Surrogate-model predictions

Re(0001) on Y2SiO5(001) (X2 oxyorthosilicate structure) was studied in ML-predicted r2SCAN+rVV10 (remark: this method failed a lab check: a work of adhesion's change between two substrates), where its W_sep equals 1.06 J/m2.
Within ML-predicted r2SCAN+rVV10, RuAl(110) on LiCl(001) (rock salt structure) (remark: this method failed a lab check: a work of adhesion's change between two substrates) is found to have a W_sep of 0.47 J/m2.
a Ni3S2(10-11) (R32)/TaVO5(100) (Pnma) stack was studied in ML-predicted r2SCAN+rVV10 (remark: this method failed a lab check: work of separation), where its W_sep equals 0.4 J/m2.
a K3Bi(0001) (P6_3/mmc)/MoS2(0001) (P6_3/mmc) stack was studied in ML-predicted r2SCAN+rVV10, where its W_sep equals 0.42 J/m2.
Pnma PdGe(101) on P63/mmc Ti(0001) was studied in ML-predicted r2SCAN+rVV10, where its W_sep equals 3.84 J/m2.
Within ML-predicted r2SCAN+rVV10, a LaCd(111) (Pm-3m)/HoTl(110) (Pm-3m) stack is found to have a W_sep of 1.84 J/m2.
the Y(0001)/TiC(110) interface was studied in ML-predicted r2SCAN+rVV10 (remark: this method has passed no lab check, and failed one on pairs that react), where its W_sep equals 4.27 J/m2.
Ibam Ti6Ge5(110) on P63/mmc Mg(0001) was studied in ML-predicted r2SCAN+rVV10, where its W_sep equals 2 J/m2.
Within ML-predicted r2SCAN+rVV10, a HfB2(0001) (P6/mmm)/Bi2Se3(0001) (R-3m) stack (remark: this method failed a lab check: work of separation) is found to have a W_sep of 3 J/m2.
Within ML-predicted r2SCAN+rVV10, a TbMg(110) (Pm-3m)/YPt3(100) (Pm-3m) stack is found to have a W_sep of 4.14 J/m2.
Within ML-predicted r2SCAN+rVV10, a CuAu(001) (P4/mmm)/TlBr(100) (Pm-3m) stack (remark: this method failed a lab check: work of separation) is found to have a W_sep of 0.67 J/m2.
a CoPt(100) (P4/mmm)/TaB2(10-12) (P6/mmm) stack was studied in ML-predicted r2SCAN+rVV10, where its W_sep equals 4.08 J/m2.
Within ML-predicted r2SCAN+rVV10, a TiH2(101) (I4/mmm)/TaSi2(10-11) (P6_422) stack is found to have a W_sep of 2.41 J/m2.
a TaSi2(10-10) (P6_422)/NbRh3(110) (Pm-3m) stack was studied in ML-predicted r2SCAN+rVV10, where its W_sep equals 5.33 J/m2.
Within ML-predicted r2SCAN+rVV10, a Pd(100) (Fm-3m)/Bi2Al4O9(010) (Pbam) stack (remark: this method failed a lab check: work of separation) is found to have a W_sep of 0.61 J/m2.
Within ML-predicted r2SCAN+rVV10, the Pd(111)/MgSiN2(100) interface (remark: this method failed its lab check) is found to have a W_sep of 2.3 J/m2.
a K2PdCl6(111) (Fm-3m)/BAs(111)B (F-43m) stack was studied in ML-predicted r2SCAN+rVV10, where its W_sep equals 1.19 J/m2.
Within ML-predicted r2SCAN+rVV10, a W(110) (Im-3m)/CuI(110) (F-43m) stack (remark: this method failed a lab check: work of separation) is found to have a W_sep of 1.55 J/m2.
Within ML-predicted r2SCAN+rVV10, a MoO2(001) (P4_2/mnm)/HoTe(100) (Fm-3m) stack is found to have a W_sep of 1.73 J/m2.
a NdMg2(110) (Fd-3m)/TaS2(0001) (P6_3/mmc) stack was studied in ML-predicted r2SCAN+rVV10, where its W_sep equals 2.25 J/m2.
the AgMg(110)/Pd-terminated PdCoO2(0001) interface was studied in ML-predicted r2SCAN+rVV10 (remark: this method has passed no lab check, and failed one on pairs that react), where its W_sep equals 3.82 J/m2.
Within ML-predicted r2SCAN+rVV10, Fddd SrN6(001) on Fm-3m CeO2(111) is found to have a W_sep of 0.59 J/m2.
a Mo2N(001) (I4_1/amd)/SrAs(10-10) (P-62m) stack was studied in ML-predicted r2SCAN+rVV10 (remark: this method failed a lab check: work of separation), where its W_sep equals 1.8 J/m2.
a HfC(100) (Fm-3m)/YRh2(100) (Fd-3m) stack was studied in ML-predicted r2SCAN+rVV10, where its W_sep equals 2.74 J/m2.